SrNb2O4 in Pmm2
functional: ML-r²SCAN
mean lattice thermal conductivity with one isotope of each element at 300 K by the Boltzmann equation in r2SCAN: 21 W/(m K)

YMgSi2Pt2 in Pmmn
functional: ML-r²SCAN
formation energy: -1.0 eV/atom

Hf25Bi8.6Sc3.7O50.7N11.9 glass
functional: ML-r2SCAN with HSE06's shift
remark: a learned potential made the glass; this method failed a lab check
predicted Tauc gap: 3.3 eV

Au, Rh in dilute solid solution
functional: ML-r²SCAN
heat of solution from its element: 0.5 eV

SrCaHfO4 in P2
functional: ML-r2SCAN+rVV10
predicted band gap: 4.5 eV

SrAu2O4(100) [I4_1/a] on top of Sb2Te3(0001) [R-3m]
functional: ML-r2SCAN+rVV10 with HSE06 band edges
valence offset (film less substrate): -1.9 eV

ZrAlOs2(1 1 1) slab in Fm-3m
functional: ML-GGA-PBEsol
surface energy: 2.7 J/m2

Ag3AsS4(110) [Pmn2_1] on top of Sr2Si(100) [Pnma]
functional: ML-r2SCAN+rVV10 with HSE06 band edges
valence offset (film less substrate): -1.1 eV

β-Al0.25In0.25Ga1.5O3/β-Al1.25Ga0.75O3 heterostructure, strained to β-AlIn0.5Ga0.5O3 (010)
functional: an ML model of a dielectric-dependent hybrid with spin–orbit coupling
remark: this method failed a lab check
electron barrier from the first layer into the second: 1.2 eV

Zn0.6875Cd0.3125Se/Hg0.3125Zn0.5625Mg0.125S0.3125Se0.6875 on GaAs(001)
functional: ML-HSE06 with spin–orbit coupling
remark: this method failed a lab check
electron barrier from the first layer into the second: -0.4 eV

Hg in C2/m, Ir in dilute solid solution
functional: ML-r2SCAN+rVV10
heat of solution from its element: 1.4 eV

Si0.46875Ge0.53125/Si0.375Ge0.625 heterostructure, strained to Sn (001)
functional: ML-HSE06 with spin–orbit coupling
remark: this method failed a lab check
hole barrier from the first layer into the second: 0.0 eV